All values below are estimates from a machine-learned model of what the named method would give, not calculations or measurements. Some random noise has been added.

Going by surrogate r²SCAN, the segregation energy per atom (most stable interface position minus a position inside the semiconductor) for the Pd_i defect at the interface of Si(100) with an overlayer of Hf5Ga3 (remark: an idealized interface) should be -3.05 eV.
Note that the surrogate HSE06 binding energy (positive if they attract) (between neutral defects) for P on O's site next to Te on O's site in cubic Y2O3 (Ia-3) is 1.45 eV.
For the binding energy (positive if they attract) (between neutral defects) of a pair made of substitutional manganese and substitutional yttrium in Si, surrogate HSE06 yields 2.2 eV.
For the Mo(i)–Au(i) complex in diamond cubic elemental silicon (Fd-3m, no. 227), the E_b (energy released on pairing) for neutral defects at the surrogate HSE06 level of theory is about 0.9 eV.
Result for X2 oxyorthosilicate-type Y2SiO5(-111) covered first with C impurities at 1.2e15 cm⁻² and then with Ni(001) (remark: this method failed a lab check: a work of adhesion's change between two substrates), surrogate r²SCAN+rVV10 level, separation energy per unit area (after relaxation, impurity kept on the side that minimizes the energy): 1.27 J/m².
Evaluating the work of adhesion (energy per area to part the interface into relaxed surfaces, leaving the impurity where the energy is lower) for a layer of Sn(100) on a substrate of δ-MoN-type MoN(0001) with 2/3 ML of O sandwiched between them (remark: not checked against measurements) with surrogate r²SCAN gives 1.1 J/m².
System: the Ta(110)/Co2Si-type Ni2Si(100) junction incorporating 12.9 atoms/nm² of B (remark: not checked against measurements); functional: surrogate r²SCAN; relaxed separation work: about 3.8 J/m².
Applied to interstitial H at the HfZn2 (relaxed from COD 7221109)/Si(100) interface (remark: an idealized interface), surrogate r²SCAN gives the dopant segregation energy as -0.96 eV.
